Machine-learning estimates, not calculations

P21/c As2Se3(010) on Fm-3m Mg2Sn(111) by surrogate r2SCAN+rVV10 -> work of separation 0.6 J/m²
Im-3m Ta(110) on P4/mmm TiAl(101) by surrogate r2SCAN+rVV10 -> work of separation 4.2 J/m²
hexagonal LaGa$_2$ (10-11)/rhombohedral Ti$_5$Al$_2$C$_3$ (0001) junction by surrogate r2SCAN+rVV10 -> work of separation 2.9 J/m²
Co2Si-type Ni$_2$Ge (100)/orthorhombic GeAsSe (001) junction by surrogate r2SCAN+rVV10 (remark: this method failed a lab check: work of separation) -> work of separation 1.1 J/m²
Fm-3m Co2MnGe(111) on P63mc PbI2(0001) by surrogate r2SCAN+rVV10 (remark: this method failed a lab check: work of separation) -> work of separation 0.6 J/m²
cubic ZrC (100)/monoclinic Cu$_6$Sn$_5$ (001) junction by surrogate r2SCAN+rVV10 -> work of separation 2 J/m²
cubic Sc$_3$InN (111)/delafossite PtCoO$_2$ (0001) junction by surrogate r2SCAN+rVV10 -> work of separation 6.1 J/m²
tetragonal TiAl (001)/tetragonal Ca$_4$As$_2$O (001) junction by surrogate r2SCAN+rVV10 (remark: this method failed a lab check: work of separation) -> work of separation 1.4 J/m²
P63/m Nb3Se4(10-10) on Pm-3m Sr3SnO(100) by surrogate r2SCAN+rVV10 -> work of separation 1.3 J/m²
orthorhombic perovskite GdGaO$_3$ (100)/cubic K$_2$Se (110) junction by surrogate r2SCAN+rVV10 -> work of separation 1 J/m²
B2 PrCd (110)/tetragonal BaSrTi$_2$O$_6$ (100) [perovskite (110)] junction by surrogate r2SCAN+rVV10 (remark: this method failed a lab check: work of separation) -> work of separation 2 J/m²
monoclinic Mg$_3$P$_2$O$_8$ (011)/hexagonal AlN (11-20) junction by surrogate r2SCAN+rVV10 -> work of separation 1 J/m²
cubic NiMnSb (110)/ε-Ni$_3$N (11-21) junction by surrogate r2SCAN+rVV10 -> work of separation 3.1 J/m²
P63/mmc Os(0001) on I-42d SiO2(101) by surrogate r2SCAN+rVV10 (remark: this method failed a lab check: work of separation) -> work of separation 2.2 J/m²
SiC (100) [F-43m]/hexagonal LaSeF (10-12) junction by surrogate r2SCAN+rVV10 -> work of separation 2.3 J/m²
P213 CoSi(100) on Ima2 Ba2In2O5(100) by surrogate r2SCAN+rVV10 (remark: this method failed a lab check: work of separation) -> work of separation 2.4 J/m²